Estimated by a model fitted to DFT

* tetragonal Ti2N(210)/orthorhombic ScGe2(010) stack: surrogate r2SCAN+rVV10 work of separation W_sep 3.48 J/m²
* hexagonal Nb2GaC(0001)/hexagonal WS2(0001) stack: surrogate r2SCAN+rVV10 (remark: this method failed a lab check: work of separation) work of separation W_sep 2.04 J/m²
* hexagonal Nb2GaC(10-10)/cubic VN(100) stack: surrogate r2SCAN+rVV10 work of separation W_sep 1.87 J/m²
* L12 Ni3Si(111)/zinc-blende AlSb(111)B stack: surrogate r2SCAN+rVV10 (remark: this method failed a lab check: work of separation) work of separation W_sep 2.26 J/m²
* cubic FeRh(100)/cubic HfO2(111) stack: surrogate r2SCAN+rVV10 (remark: this method failed a lab check: work of separation) work of separation W_sep 1.83 J/m²
* P63/mmc Hf3Al3C5(0001) on Im-3m Na(111): surrogate r2SCAN+rVV10 work of separation W_sep 1.21 J/m²
* P4/mmm MnPt(101) on Cmc21 Al4CO4(010): surrogate r2SCAN+rVV10 (remark: this method failed a lab check: work of separation) work of separation W_sep 1.25 J/m²
* C2/m NbAs2(10-1) on Fm-3m NiSi2(110): surrogate r2SCAN+rVV10 work of separation W_sep 1.28 J/m²
* Fm-3m Ba2MgWO6(111) on P63/mmc MoS2(0001): surrogate r2SCAN+rVV10 work of separation W_sep 0.53 J/m²
* orthorhombic PtGe(001)/monoclinic Nb6C5(11-1) stack: surrogate r2SCAN+rVV10 work of separation W_sep 3.07 J/m²
* hexagonal Mg(10-10)/cubic ZrB12(111) stack: surrogate r2SCAN+rVV10 work of separation W_sep 3.97 J/m²
* rutile RuO2(100)/rhombohedral SnSb2Te4(0001) stack: surrogate r2SCAN+rVV10 (remark: this method failed a lab check: work of separation) work of separation W_sep 0.32 J/m²
* cubic YP(100)/cubic PbSe(100) stack: surrogate r2SCAN+rVV10 (remark: this method failed a lab check: work of separation) work of separation W_sep 0.56 J/m²
* fcc Pt(111)/cubic AuZn(100) stack: surrogate r2SCAN+rVV10 work of separation W_sep 3.77 J/m²
* rhombohedral Bi4Te3(10-14)/cubic K2O(111) stack: surrogate r2SCAN+rVV10 work of separation W_sep 0.35 J/m²
* Pbcn V2C(110) on Im-3m Ta(110): surrogate r2SCAN+rVV10 work of separation W_sep 4.48 J/m²